Estimated by a model fitted to DFT

film of ScRh$_3$(100) on TmMg(110) | ML-r2SCAN+rVV10 | work of separation: 4.32 J m-2
film of CdCl$_2$(0001) on Bi$_2$Te$_3$(0001) | ML-r2SCAN+rVV10 | work of separation: 0.19 J m-2
film of Ag$_2$BaS$_2$(10-11) on Na$_3$P(0001) | ML-r2SCAN+rVV10 | work of separation: 0.78 J m-2
film of Pd$_3$B(001) on Ti(0001) | ML-r2SCAN+rVV10 | work of separation: 4.51 J m-2
film of TeO$_3$(0001) on CaO$_2$H$_2$(0001) | ML-r2SCAN+rVV10 | work of separation: 0.79 J m-2
Au(001) on SrF2(110) (fluorite structure) | ML-r2SCAN+rVV10 (remark: this method failed a lab check: a work of adhesion's change between two substrates) | work of separation: 0.52 J m-2
film of LuMg(100) on RbBr(100) | ML-r2SCAN+rVV10 (remark: this method failed a lab check: work of separation) | work of separation: 0.32 J m-2
R-3m PdCoO2(0001) on R-3m Sb(0001) | ML-r2SCAN+rVV10 | work of separation: 2.68 J m-2
AgMg(110) on TiSi(210) | ML-r2SCAN+rVV10 (remark: this method has passed no lab check, and failed one on pairs that react) | work of separation: 1.98 J m-2
film of NbIr$_3$(100) on CoCr$_2$O$_4$(100) | ML-r2SCAN+rVV10 (remark: this method failed a lab check: work of separation) | work of separation: 3.16 J m-2
film of Ni$_2$B(110) on BaS$_3$(100) | ML-r2SCAN+rVV10 (remark: this method failed a lab check: work of separation) | work of separation: 2.43 J m-2
film of ZrH$_2$(101) on ScAl$_3$(110) | ML-r2SCAN+rVV10 | work of separation: 2.07 J m-2
film of LiNbO$_2$(0001) on CaCO$_3$(0001) | ML-r2SCAN+rVV10 | work of separation: 0.76 J m-2
film of MnPt(101) on Hf(0001) | ML-r2SCAN+rVV10 | work of separation: 4.28 J m-2
film of CdSnAs$_2$(100) on InP(110) | ML-r2SCAN+rVV10 | work of separation: 0.87 J m-2
film of CaAg(010) on Be(0001) | ML-r2SCAN+rVV10 | work of separation: 1.89 J m-2
film of LuRh$_2$(100) on Nb$_5$Si$_3$(100) | ML-r2SCAN+rVV10 | work of separation: 4.33 J m-2
film of TiAl(001) on CaGeN$_2$(001) | ML-r2SCAN+rVV10 (remark: this method failed a lab check: work of separation) | work of separation: 4.44 J m-2
Fm-3m Ag(111) on I4/mcm CoSn2(101) | ML-r2SCAN+rVV10 | work of separation: 1.68 J m-2
Sc(0001) on VSi2(0001) (C40 structure) | ML-r2SCAN+rVV10 (remark: this method has passed no lab check, and failed one on pairs that react) | work of separation: 3.52 J m-2
P63mc ZnS(10-10) on Fm-3m PbSe(111) | ML-r2SCAN+rVV10 | work of separation: 0.36 J m-2
film of Sm(0001) on BeSe(111)A | ML-r2SCAN+rVV10 (remark: this method failed a lab check: work of separation) | work of separation: 1.9 J m-2
film of BaH$_2$(001) on LaOCl(001) | ML-r2SCAN+rVV10 | work of separation: 0.27 J m-2
Fm-3m MgSe(100) on Fd-3m Co3O4(100) | ML-r2SCAN+rVV10 | work of separation: 1.89 J m-2
film of LaBi(100) on Ga$_2$Se$_3$(010) | ML-r2SCAN+rVV10 (remark: this method failed a lab check: work of separation) | work of separation: 0.75 J m-2
film of Pd$_2$B(101) on Nb$_3$Pt(110) | ML-r2SCAN+rVV10 | work of separation: 4.16 J m-2
Fm-3m NaBr(100) on F-43m AlP(110) | ML-r2SCAN+rVV10 | work of separation: 0.27 J m-2
Al(001) on IrO$_2$(100) | ML-r2SCAN+rVV10 (remark: this method has passed no lab check, and failed one on pairs that react) | work of separation: 4.82 J m-2
film of Gd$_2$BiO$_2$(103) on TiSb$_2$(101) | ML-r2SCAN+rVV10 | work of separation: 1.28 J m-2
film of In(101) on FeAl$_6$(001) | ML-r2SCAN+rVV10 | work of separation: 1.6 J m-2
film of Pt(110) on CrB$_4$(001) | ML-r2SCAN+rVV10 | work of separation: 4.36 J m-2
Tl(0001) on NiSi(011) | ML-r2SCAN+rVV10 (remark: this method has passed no lab check, and failed one on pairs that react) | work of separation: 1.43 J m-2